Rough figures, taken from calculations and perturbed at random

When a complex of a native O interstitial and a native O interstitial in hexagonal La2O3 is calculated with approximate HSE (remark: the host may rearrange around O_i(+2)), the E_b ((O_i–O_i)[+2] formed from O_i[0] + O_i[+2], > 0 is attractive) is -0.41 eV.